Surrogate-model predictions

Formula & Method & Interface separation energy [J/m2] \\
\hline
cubic Si (110)/cubic CsPbCl3 (110) junction & ML-r2SCAN+rVV10 & 0.64 \\
Pm-3m SrMg(110) on Pm-3m ZrRu(110) & ML-r2SCAN+rVV10 & 2.2 \\